Approximate values from a learned model for possibly hypothetical materials (not first-principles results):

formula & space group & method & magnetic moment [μB/atom] \\
\hline
Ta$_2$MnPb$_2$O$_5$N$_2$ & I4/mmm, #139 & ML-DFT-r2SCAN & 0.000 \\
ScAlTe3 & R3m & ML-optB86b-vdW & 0.000 \\
Ni$_3$MnTe$_4$ & Amm2, #38 & ML-r2SCAN+D4 & 0.002 \\
CaAs$_3$NOF$_{18}$ & P1, #1 & ML-r2SCAN+rVV10 & 0.001 \\
Pt$_3$HgO$_6$ & Cmmm, #65 & ML-DFT-r2SCAN & 0.001 \\
Pt$_3$TiP$_2$ & P4/nmm, #129 & ML-r2SCAN+rVV10 & 0.000 \\
Pb$_2$In$_2$RhN$_5$ & Pmmm, #47 & ML-DFT-r2SCAN & 0.000 \\
VNb$_4$Ce & P$\bar{3}$m1, #164 & ML-DFT-r2SCAN & 0.001 \\